Output of a DFT surrogate for real and hypothetical materials (not calculations).

[ML-r²SCAN+rVV10] CoK5Se4(110) surface [Cmc21]: ionization potential (IP) = 3.30 eV
[ML-r²SCAN] AlRhO3(0001) surface [R-3]: ionization potential (IP) = 5.15 eV
[ML-r²SCAN] MgRh2In2O7 [P21/m], (100) surface: ionization potential (IP) = 4.45 eV
[ML-r²SCAN] MoVCuTeO8(010) surface [P-1]: ionization potential (IP) = 6.18 eV
[ML-r²SCAN] Fr2S [Pnma], (011) surface: ionization potential (IP) = 2.41 eV
[ML-r²SCAN] Ga2CaBaO5(001) surface [P4/mmm]: ionization potential (IP) = 3.38 eV
[ML-r²SCAN+D4] Ti6Nd9S9N11(-111) surface [P-1] (remark: 4f levels left out): ionization potential (IP) = 4.80 eV
[ML-r²SCAN] Ti2ZnBaN4(111) surface [Pc]: ionization potential (IP) = 3.41 eV
[ML-r²SCAN] AlBe2AgO4(10-10) surface [P-3m1]: ionization potential (IP) = 5.24 eV
[ML-r²SCAN+D4] AlNaSe2(11-1) surface [C2/c]: ionization potential (IP) = 5.55 eV
[ML-r²SCAN] InZnSSiN4(211) surface [I-4]: ionization potential (IP) = 5.39 eV
[ML-r²SCAN] LaInS3(10-10) surface [P63/mmc]: ionization potential (IP) = 5.70 eV
[ML-r²SCAN+rVV10] As2BP [Cc], (010) surface: ionization potential (IP) = 5.10 eV
[ML-r²SCAN] RuInCa2O6(110) surface [P21/c]: ionization potential (IP) = 5.09 eV
[ML-r²SCAN] CaZnCdO3 [Cmcm], (001) surface: ionization potential (IP) = 5.10 eV
[ML-r²SCAN+rVV10] InBi3Te6(100) surface [I4122]: ionization potential (IP) = 5.16 eV
[ML-r²SCAN] Al4SrLi2Si4O16(100) surface [Iba2]: ionization potential (IP) = 6.91 eV
[ML-r²SCAN] AlSbO4 [P21/c], (11-1) surface: ionization potential (IP) = 8.00 eV
[ML-r²SCAN] HfHgAg2O4(010) surface [Fmm2]: ionization potential (IP) = 5.71 eV
[ML-r²SCAN+U] Be2Cu3O5(113) surface [P-4m2]: ionization potential (IP) = 5.68 eV
[ML-r²SCAN+U+rVV10] CuP2O6 [C2/m], (001) surface: ionization potential (IP) = 8.18 eV
[ML-r²SCAN+rVV10] GeSe3(001) surface [Cmce]: ionization potential (IP) = 5.64 eV
[ML-r²SCAN] BaSrAlSbO6 [F-43m], (331) surface: ionization potential (IP) = 5.24 eV
[ML-PBEsol] Zn2MgO3(011) surface [Immm]: ionization potential (IP) = 5.06 eV